According to ML-BEEF-vdW, on RPBE's structures, the (100) surface of TiHf7W4C12 (space group Pm) has a CO adsorption energy (BEEF-vdW) of -1.6 eV.
At the ML model of the study of adsorption in HSE06 (starting from r2SCAN's structures) level, the (110) surface of ZnCu₂GeSe₄ (space group I4̄2m, #121) shows a S adsorption energy (HSE06) of 0.5 eV.
According to ML-RPBE, the (113) surface of Pt₃SnNi₄Zn₃V₆ (space group Cmmm, #65) has an E_ads of CO (RPBE) of -1.6 eV.
At the ML-RPBE level, the (112̄0) surface of Ni₈CoSc₃ (space group R3m, #160) shows an E_ads of CH₃ (RPBE) of 0.2 eV.